Estimated by a model fitted to DFT

the tetragonal Nb5Ge3(101)/tetragonal MoO2(101) interface was studied in ML-r2SCAN+rVV10, where its work of separation equals 3.3 J m-2.
Within ML-r2SCAN+rVV10, the orthorhombic ZrPtGe(001)/rock-salt PaAs(100) interface is found to have a work of separation of 2.56 J m-2.
Within ML-r2SCAN+rVV10, Im-3m V(100) on P63mc InN(11-20) (remark: this method failed a lab check: work of separation) is found to have a work of separation of 5.07 J m-2.
the Mo2C(110) (ζ-Fe2N structure)–Be(0001) interface was studied in ML-r2SCAN+rVV10 (remark: this method has passed no lab check, and failed one on pairs that react), where its work of separation equals 3.89 J m-2.
Within ML-r2SCAN+rVV10, the palmierite-type Ba3V2O8(01-12)/cubic AlP(110) interface is found to have a work of separation of 1.26 J m-2.
Within ML-r2SCAN+rVV10, the bcc V(100)/tetragonal Hf3Ge(100) interface is found to have a work of separation of 3.97 J m-2.
the LiYF4(101) (scheelite structure)–Al(111) interface was studied in ML-r2SCAN+rVV10 (remark: this method failed a lab check: a work of adhesion's change between two substrates), where its work of separation equals 0.39 J m-2.
the hexagonal AuSn(10-11)/cubic FeCo(110) interface was studied in ML-r2SCAN+rVV10, where its work of separation equals 2.88 J m-2.